Approximate values from a learned model for possibly hypothetical materials (not first-principles results):

[ML-HSE06+SOC] In0.3125Al0.3125Ga0.375P/Al0.875Ga0.125As0.625P0.375 heterostructure on a (001) GaP substrate (remark: this method failed a lab check): valence-band edge of In0.3125Al0.3125Ga0.375P above that of Al0.875Ga0.125As0.625P0.375 = -0.01 eV
[ML-HSE06 on a learned potential's paths] AlAs4In3 in P-43m, aluminum hopping between interstitial positions, ion charge: 3, path: the easiest: migration energy ΔE_m = 1.31 eV
[ML-r2SCAN with HSE06 band edges] MgO4W in I41/amd, oxygen self-interstitial, in the growth regime where the defect forms most readily (remark: further charges may be stable): formation energy with the Fermi level at midgap = 2.62 eV
[ML-r2SCAN+rVV10] monolayer PbI2 in contact with Pd (100): rigid work of separation = 1.61 J/m^2
[ML-r2SCAN+rVV10] N2Ti in P6/mmm: estimated band gap = 0.00 eV
[ML-r2SCAN+rVV10] amorphous Ga0.61B0.39O0.766N0.49 (remark: a learned potential made the glass): formation energy per atom = -1.56 eV per atom
[ML-r2SCAN+rVV10] BrH2NZn in Pmma: valence-band hole effective mass = 1.39 m0
[ML-DFT-HSE06] Hf7O16Zr in P-1, missing oxygen atom (remark: further charges may be stable): charge-state transition level (1+/0) referenced to the VBM = 4.10 eV
[ML-DFT-r2SCAN] Zr in P63/mmc, isolated Ti impurity: solution energy relative to the elemental solute = 0.26 eV
[ML-DFT-r2SCAN] As4Li2O12Pd in P-1: valence-band hole effective mass = 11.4 m0
[ML-RPBE] CdHf4Ti7Zn2 in P2/m, (001) slab: E_ads(S) from RPBE = -3.23 eV
[ML-DFT-r2SCAN] Cu77Mg23 glass (remark: a learned potential made the glass): volumetric mass density = 6.71 g/cm³